Ti4Cu2In5 (P2/m) was studied in ML-r2SCAN meta-GGA, where its intraband plasma frequency equals 2.0 eV.